A fitted model's guesses for known or invented materials.

ML-r2SCAN run on BaMgAgAl2 [Imm2] finished: K_0 = 47.4 GPa
ML-r²SCAN+rVV10 run on Lu₆Os₂Te₃S [C2/m] finished: intraband plasma frequency = 2.12 eV
ML-r²SCAN+rVV10 run on Cs4K3RbO8 [P21] finished: electron effective mass m* = 1.40 m₀
ML-r2SCAN run on a-HfO₂/crystalline TaAlN₂ interface (remark: a learned potential made the glass; this method failed a lab check) finished: effective work function of the metal on the dielectric = 3.94 eV
ML-r2SCAN run on non-crystalline Co-B-La-Al (35 at.% B, 13 at.% La and 13 at.% Al, balance Co) (remark: a learned potential made the glass) finished: formation energy per atom = -0.19 eV/atom
ML-r²SCAN+rVV10 with HSE06 band edges run on NbN(100) [Fm-3m] contact to CaMoO₄(001) [I4₁/a] (remark: this method failed a lab check) finished: E_c − E_F at the interface = 0.39 eV
ML-PBEsol run on Sr2N [R-3m] finished: ρ(300 K) = 11.9 μΩ·cm
ML-r²SCAN+rVV10 with HSE06 band edges run on Sr₂Sn(001) [Pnma] deposited on Lu₂Si₂O₇(010) [C2/m] finished: ΔE_v (Sr₂Sn relative to Lu₂Si₂O₇) = 5.14 eV